According to ML-r²SCAN with HSE06 band edges, the point defect I_{O} in Nb2O5 (C2/c) (optimal growth conditions for forming the defect) (remark: further charges may be stable) has a formation energy with Fermi level in mid gap of 0.98 eV.
According to ML-r²SCAN with HSE06 band edges, S vacancy in AgAl3As2S2 (P-4m2) (in the growth that favours it most) (remark: further charges may be stable) has a formation energy with Fermi level in mid gap of 1.80 eV.
At the ML-r²SCAN with HSE06 band edges level, V on Ag's site in Ag3AuSe2 (I4132) (in the growth that favours it most) (remark: further charges may be stable) shows a formation energy with Fermi level in mid gap of 1.42 eV.
According to ML-r²SCAN with HSE06 band edges, Y on Se's site in Y2O2(SeO3) (P21/c) (in the growth that favours it most) (remark: further charges may be stable) has a formation energy with Fermi level in mid gap of 2.46 eV.
According to ML-r²SCAN+rVV10 with HSE06 band edges, the point defect Cd_{i} in ZnCdSe2 (P-4m2) (optimal growth conditions for forming the defect) (remark: further charges may be stable) has a formation energy with Fermi level in mid gap of 1.29 eV.
According to ML-r²SCAN with HSE06 band edges, the point defect N_{O} in BaGe2O5 (Cmce) (optimal growth conditions for forming the defect) (remark: further charges may be stable) has a formation energy with Fermi level in mid gap of 2.82 eV.
At the ML-r²SCAN+rVV10 with HSE06 band edges level, the point defect Pr_{Ba} in Ba2InUS6 (P21/c) (optimal growth conditions for forming the defect) (remark: further charges may be stable) shows a formation energy with Fermi level in mid gap of 0.08 eV.
At the ML-r²SCAN with HSE06 band edges level, the point defect Ti_{Ba} in Ba7Ti(GaO3)6 (R-3) (optimal growth conditions for forming the defect) (remark: further charges may be stable) shows a formation energy with Fermi level in mid gap of 0.91 eV.
At the ML model of the study of a defect (r²SCAN+rVV10, against HSE06's band edges) level, the point defect H_{i} in Cu2MgTiTe4 (P-42m) (remark: further charges may be stable) shows a defect's formation energy in mid-gap, under the growth that favours it of 1.72 eV.
At the ML-r²SCAN+rVV10 with HSE06 band edges level, the point defect Zn_{Ca} in CaZnTe2 (Cm) (optimal growth conditions for forming the defect) (remark: further charges may be stable) shows a formation energy with Fermi level in mid gap of 0.29 eV.
According to ML-r²SCAN+rVV10 with HSE06 band edges, the point defect Fe_{Mg} in Mg2BiSb (I-42d) (optimal growth conditions for forming the defect) (remark: further charges may be stable) has a formation energy with Fermi level in mid gap of 1.50 eV.
At the ML-r²SCAN with HSE06 band edges level, the point defect V_{O} in LuNbO4 (C2/c) (optimal growth conditions for forming the defect) (remark: further charges may be stable) shows a formation energy with Fermi level in mid gap of -0.24 eV.